Approximate values from a learned model for materials that may not exist (not calculations).

ML-r2SCAN run on YU4V3Ag2 (P4/mbm) finished: estimated electronic band gap = 0.00 eV
ML-r2SCAN run on trigonal Ge3MoC4 (P-3m1) finished: estimated electronic band gap = 0.00 eV